Calculated results with some random noise added

With approximate HSE06, we obtain for vacancy-assisted Sn on Mg sites (with V_Mg) with charge 0 in MgO [Fm-3m] (rock-salt) a migration enthalpy (in all three dimensions) of 3.76 eV.
With approximate HSE06, we obtain for the Sc_Al-V_N pair in 2H-AlN a binding energy (positive if they attract) (Sc_Al(0) + v_N(-1) → Sc_Al–v_N(-1)) of 1.68 eV.
Calculations on the C_O-Si_Al complex in α-Al2O3 [R-3c] with approximate HSE06 (remark: the host may rearrange around C_O–Si_Al(+7); C_O–Si_Al(+7) may not be converged; C_O(+6) may not be converged) yield a binding energy (positive if they attract) (Fermi level at the valence band's top) of -1.74 eV.
With approximate HSE06, we obtain for the O vacancy next to an Y vacancy in cubic Y2O3 [Ia-3] a binding energy for all-neutral constituents of 6.11 eV.